Mg4Ta2O9 in P-3c1, interstitial H by an ML model of the study of a defect (r2SCAN, against HSE06's band edges) (remark: further charges may be stable) => defect formation energy (DFE) with E_F at the center of the band gap, under defect-favoring growth conditions 0.92 eV
Au2W4O15 in P2_1/c, no. 14, W_i, under the most favorable growth conditions for the defect by ML-r2SCAN with HSE06 band edges (remark: further charges may be stable) => defect formation energy at mid-gap 1.64 eV
SiAs2Se5 in P-1, no. 2, C_As, under the most favorable growth conditions for the defect by ML-r2SCAN+rVV10 with HSE06 band edges (remark: further charges may be stable) => defect formation energy at mid-gap 2.16 eV
Zr24SbO47 in P1, no. 1, F_O, under the most favorable growth conditions for the defect by ML-r2SCAN with HSE06 band edges (remark: further charges may be stable) => defect formation energy at mid-gap 0.63 eV